These calculated values have been blurred a little, so none is exact

{"compound": "baddeleyite-type HfO2", "system": "single Y atom replacing Hf and the F-on-O substitution side by side", "method": "approximate HSE06", "Fermi-level-dependent binding energy at mid-gap [eV]": 0.45}
{"compound": "4H-SiC", "system": "first-neighbour pair formed by As substituting for Si and one H atom in an interstitial position", "method": "approximate HSE06", "(+2/0) level measured from the valence band maximum [eV]": 1.11}
{"compound": "LaAlO3", "system": "Ni atom at an interstitial site [+1], rhombohedral, unpaired electrons: 1", "method": "approximate r2SCAN", "migration energy (in all three dimensions) [eV]": 2.11}
{"compound": "zinc-blende CdTe", "system": "Cl atom occupying a Te site beside As replacing a Te atom", "method": "approximate HSE06", "remark": "the host may rearrange around As_Te–Cl_Te(+2); the host may rearrange around As_Te(+1)", "binding energy (attraction positive) for As_Te(+1) + Cl_Te(+1) → As_Te–Cl_Te(+2) [eV]": 0.21}
{"compound": "wurtzite GaN", "space_group": "P63mc", "system": "O on the N sublattice directly beside one O atom in place of a host N atom", "method": "approximate HSE06", "fixed-charge binding energy (q = 0) [eV]": -0.18}
{"compound": "quartz (SiO2)", "space_group": "P3221", "system": "nearest-neighbor pair of interstitial Na and C on the O site", "method": "approximate HSE06", "thermodynamic charge transition level (0/-1) from the valence band [eV]": 4.03}
{"compound": "β-Si3N4", "space_group": "P63/m", "system": "nearest-neighbor pair of a vacant Si site and the N vacancy", "method": "approximate HSE06", "remark": "v_Si can rearrange into a lower defect", "defect-pair binding energy for v_N(+1) + v_Si(0) → v_N–v_Si(+1) [eV]": 3.85}
{"compound": "wurtzite AlN", "system": "single Ti atom replacing Al as a nearest neighbour of the Si-on-Al substitution", "method": "approximate HSE06", "energy gain upon Si_Al(+1) + Ti_Al(+1) → Si_Al–Ti_Al(+2) [eV]": -0.2}
{"compound": "θ-Al2O3", "space_group": "C2/m", "system": "nearest-neighbor pair of N at an O site and substitutional F on the O sublattice", "method": "approximate HSE06", "location of ε(+1/0) above the valence band edge [eV]": 2.23}
{"compound": "diamond cubic Si", "space_group": "Fd-3m", "system": "Se-on-Si substitution immediately neighbouring the Sn-on-Si substitution", "method": "approximate HSE06", "complex binding energy, Se_Si(+1) + Sn_Si(0) → Se_Si–Sn_Si(+1) [eV]": 0.08}
{"compound": "monoclinic ZrO2", "space_group": "P21/c", "system": "complex of Al at a site normally held by Zr and Ga on the Zr sublattice at nearest-neighbour separation", "method": "approximate HSE06", "charge-conserving binding energy for Al_Zr(-1) + Ga_Zr(-1) → Al_Zr–Ga_Zr(-2) [eV]": 0.49}
{"compound": "zinc-blende BAs", "system": "C_As-V_As pair", "method": "approximate HSE06", "remark": "C_As–v_As(0) can rearrange into a lower defect; v_As(0) can rearrange into a lower defect", "binding energy of the neutral pair [eV]": 1.86}
{"compound": "crystalline InGaZnO4, with Ga and Zn ordered in rows", "system": "Al on Ga's site next to Li on Zn's site", "method": "approximate HSE06", "binding energy with pair and constituents neutral [eV]": 0.35}
{"compound": "Rh", "space_group": "Fm-3m", "system": "Ni(Rh) diffusing via V(Rh), fcc", "method": "approximate r2SCAN", "rate-limiting migration barrier (in all three dimensions) [eV]": 1.29}
{"compound": "hexagonal La2O3", "system": "complex of the H interstitial and a vacancy left by a missing O atom at nearest-neighbour separation", "method": "approximate HSE06", "remark": "the atom fills the vacancy", "complex binding energy with E_F at mid-gap [eV]": 0.27}
{"compound": "β-Ga2O3", "system": "Cl_O-Mg_Ga complex", "method": "approximate HSE06", "binding energy (positive if they attract) (between neutral defects) [eV]": 4.1}